According to ML-DFT-r2SCAN, K3ThNpTiN6 (C2/m) (remark: without LO-TO splitting) has a highest Γ-point phonon frequency of 745 cm⁻¹.

According to ML-r2SCAN+U, Gd2TiO5 (C2/c) (remark: without LO-TO splitting) has a highest Γ-point phonon frequency of 798 cm⁻¹.